Predictions of a model fitted to DFT for known or invented materials (not first-principles results).

[ML-r²SCAN] monoclinic TiSnRuRhSe5 in Cm (remark: without LO-TO splitting): top optical phonon = 292 cm⁻¹
[ML-r²SCAN+U] tetragonal Al2WO6 in P42/mnm (remark: without LO-TO splitting): top optical phonon = 907 cm⁻¹
[ML-r²SCAN] monoclinic MgSiO3 in C2/c (remark: without LO-TO splitting): top optical phonon = 1108 cm⁻¹
[ML-r²SCAN] orthorhombic NaAlSiO4 in Pca21 (remark: without LO-TO splitting): top optical phonon = 1114 cm⁻¹
[ML-PBEsol+U] monoclinic LaWO4F in C2/m (remark: without LO-TO splitting): top optical phonon = 979 cm⁻¹
[ML-r²SCAN+rVV10] tetragonal NdOI in P4/nmm (remark: without LO-TO splitting): top optical phonon = 488 cm⁻¹
[ML-r²SCAN+rVV10] trigonal Nd3InGe3Bi2P in P-3m1 (remark: without LO-TO splitting): top optical phonon = 298 cm⁻¹
[ML-r²SCAN+U] Fe2Sc4O9 in P-3c1 (remark: without LO-TO splitting): top optical phonon = 691 cm⁻¹
[ML-r²SCAN] orthorhombic Zn2OsO4 in Imma (remark: without LO-TO splitting): top optical phonon = 702 cm⁻¹
[ML-r²SCAN] orthorhombic Ca3ZnO4 in Pmmm (remark: without LO-TO splitting): top optical phonon = 506 cm⁻¹
[ML-r²SCAN] rhombohedral Y(HCO2)3 in R3m (remark: without LO-TO splitting): top optical phonon = 3087 cm⁻¹
[ML-r²SCAN+rVV10] Ba2YSb3Te8 in C2/m (remark: without LO-TO splitting): top optical phonon = 171 cm⁻¹